amorphous As25Ge20Sn17Te38 was studied in ML-r2SCAN with HSE06's shift (remark: a learned potential made the glass; this method failed a lab check), where its predicted optical band gap E_g from the Tauc plot equals 0.38 eV.
1L ZrNCl supported on PtTe was studied in ML-r2SCAN+rVV10 with HSE06 band edges (remark: this method failed a lab check), where its φ_Bn equals 0.29 eV.
Within ML-r2SCAN+rVV10 with HSE06 band edges, 1L h-BN supported on Pt(110) (remark: this method failed a lab check) is found to have a φ_Bn of 2.89 eV.
A Ba_Cs center in intermetallic Cs2HgSn in Cmcm was studied in ML-HSE (remark: further charges may be stable), where its charge-state transition level (+1/0) referenced to the VBM equals 0.69 eV.
InS(010) [Pnnm] deposited on As2SO6(001) [P2_12_12] was studied in ML-r2SCAN+rVV10 with HSE06 band edges, where its valence band step from As2SO6 to InS equals 1.41 eV.
Within ML-HSE, an Al_Sb center in lanthanum aluminum antimonide La2AlSb3 in C2/c (remark: further charges may be stable) is found to have a charge-state transition level (0/−1) referenced to the VBM of 0.32 eV.
N on Se's site in SrSe3 in P-421m was studied in ML-HSE (remark: further charges may be stable), where its charge-state transition level (+1/0) referenced to the VBM equals 0.32 eV.
Ba8Y3ScSi4Ni4 in R3 was studied in ML-r²SCAN, where its bulk modulus B_0 equals 27.0 GPa.
Within ML-r²SCAN, BaCs2SiO4(0 1 0) surface in Cmce is found to have a γ_surf of 0.22 J m-2.
Within ML-HSE, interstitial Ta in Cu3Ti2TaO8 in C2/m (remark: further charges may be stable) is found to have a charge-state transition level (+1/0) referenced to the VBM of 1.86 eV.
KSrBO3 in P63/mmc was studied in ML-r²SCAN, where its high-frequency relative permittivity equals 2.62.
Within ML-r²SCAN, Ta3Zr on amorphous Al2O3 with 4.5 O/nm² between them (remark: a learned potential made the glass; this method failed a lab check) is found to have an effective metal work function of 3.86 eV.
amorphous Al–Ta–O (33.1 at.% Al, 4.9 at.% Ta and 62 at.% O) was studied in ML-r2SCAN with HSE06's shift (remark: a learned potential made the glass; this method failed a lab check), where its predicted optical band gap E_g from the Tauc plot equals 5.22 eV.
Within ML-r²SCAN, CdMg18Se6S13 in R-3 is found to have an optical dielectric constant calculated with r2SCAN of 5.39.
Within ML-r²SCAN, intermetallic CrHf2Nb4(1 1 0) surface in Immm is found to have a γ_surf of 2.08 J m-2.
intermetallic ErZn13 in Fm-3c was studied in ML-r²SCAN, where its room-temperature resistivity equals 17.9 μΩ cm.
Within ML-r²SCAN, the (111) surface of CaTaO2N in I4/mcm is found to have a valence band maximum below the vacuum level of 5.38 eV.
Within ML-r2SCAN+rVV10, Pnna BiTaO4(010) on F-43m BP(110) (remark: this method failed a lab check) is found to have an ideal work of separation of 0.36 J m-2.
Within ML-r2SCAN, quasi-harmonic to first order, the barium thorium rhenium oxide Ba4Th3Re3O19 in P1 is found to have a direction-averaged linear expansion coefficient α_L(300 K) computed with the r2SCAN functional of 8.1 ppm/K.
Within an ML model of a dielectric-dependent hybrid + spin-orbit coupling, the La0.5Y0.5Al0.5Sc0.5O3/SrSnO3 heterojunction on K0.5Ag0.5TaO3(001) (remark: this method failed a lab check) is found to have a conduction band step from La0.5Y0.5Al0.5Sc0.5O3 to SrSnO3 of -2.69 eV.
Within ML-r2SCAN+rVV10 with HSE06 band edges, Mo(110) on ZrO2(210) (polar orthorhombic hafnia structure) is found to have a φ_Bn of 1.58 eV.
BaPrZn3GaO7 in P63mc was studied in ML-r²SCAN, where its valence-band hole effective mass equals 3.12 m_e.
Within ML-r²SCAN, the titanium antimonide Ti3Sb in Pm-3n is found to have a room-temperature resistivity of 89 μΩ cm.
Within ML-r2SCAN+D3, amorphous Sb21Ga10Se69 (remark: a learned potential made the glass) is found to have a predicted gap without tail states of 1.13 eV.